Machine-learning estimates, not calculations

1. PtSi(101) grown on GdScO3(001): ML-predicted r²SCAN+rVV10 (remark: this method failed a lab check: work of separation) work of separation 1.6 J m⁻²